Values estimated by a neural network for possibly hypothetical materials (not first-principles results):

GeLu₅Se₆ in No. 12
functional: ML-r²SCAN
reflectance at the local minimum of the reflection spectrum: 16.6 %

YAuAl₂ intermetallic in No. 166
functional: ML-r²SCAN
reflectance at the local minimum of the reflection spectrum: 49.2 %

Sr₂CoAu intermetallic in No. 123
functional: ML-r²SCAN
reflectance at the local minimum of the reflection spectrum: 47.1 %

Zr₂Ni₂Zn intermetallic in No. 71
functional: ML-r²SCAN
reflectance at the local minimum of the reflection spectrum: 49.3 %

Sr₂ZnAl₃ intermetallic in No. 25
functional: ML-r²SCAN
reflectance at the local minimum of the reflection spectrum: 36.6 %

OsIr₃Al₅ intermetallic in No. 65
functional: ML-r²SCAN
reflectance at the local minimum of the reflection spectrum: 38.0 %

Sc4TiGa3Re2Ru2 in P63mc
functional: ML-r²SCAN
reflectance at the local minimum of the reflection spectrum: 50.0 %

calcium gallium germanide (Ca₄Ga₂Ge) in No. 166
functional: ML-r²SCAN
reflectance at the local minimum of the reflection spectrum: 48.2 %

rubidium bismuth rhodium oxide (Rb₈Bi₃RhO₃) in No. 139
functional: ML-r²SCAN+rVV10
reflectance at the local minimum of the reflection spectrum: 15.5 %

Sc₄Rh₂PtCu intermetallic in No. 166
functional: ML-r²SCAN
reflectance at the local minimum of the reflection spectrum: 27.3 %

praseodymium plutonium iron antimonide (Pr₅PuFe₃Sb) in No. 193
functional: ML-r²SCAN+rVV10
reflectance at the local minimum of the reflection spectrum: 49.3 %

niobium gold aluminum telluride (NbAu₂AlTe₄) in No. 121
functional: ML-r²SCAN+rVV10
reflectance at the local minimum of the reflection spectrum: 32.3 %

HoTi₄Fe₃RhAu in No. 123
functional: ML-r²SCAN
reflectance at the local minimum of the reflection spectrum: 48.5 %

ZnGa₃Fe₁₅Co₃ intermetallic in No. 41
functional: ML-r²SCAN
reflectance at the local minimum of the reflection spectrum: 50.7 %

Ca₄Si₄Ru₂C₂NO in No. 87
functional: ML-r²SCAN
reflectance at the local minimum of the reflection spectrum: 33.4 %

In₆Cu₅Si₇Pt₉ in No. 38
functional: ML-r²SCAN
reflectance at the local minimum of the reflection spectrum: 51.0 %

MnPd₅ intermetallic in No. 65
functional: ML-r²SCAN
reflectance at the local minimum of the reflection spectrum: 58.2 %

CaAl₉In₂ intermetallic in No. 166
functional: ML-r²SCAN
reflectance at the local minimum of the reflection spectrum: 78.6 %

titanium vanadium nitride (Ti₃V₄N₈) in No. 166
functional: ML-r²SCAN
reflectance at the local minimum of the reflection spectrum: 31.8 %

lanthanum nickel bismuth antimonide (La₄Ni₄Bi₃Sb₅) in No. 115
functional: ML-r²SCAN+rVV10
reflectance at the local minimum of the reflection spectrum: 39.1 %

Hf₂UTi₂Co₂Ni in No. 115
functional: ML-r²SCAN
reflectance at the local minimum of the reflection spectrum: 49.1 %

barium zinc germanide (BaZnGe) in No. 198
functional: ML-r²SCAN
reflectance at the local minimum of the reflection spectrum: 41.4 %

yttrium silicide (Y₃Si₄) in No. 71
functional: ML-r²SCAN
reflectance at the local minimum of the reflection spectrum: 42.5 %

SrY2Pd3Co3 in Amm2
functional: ML-r²SCAN
reflectance at the local minimum of the reflection spectrum: 48.9 %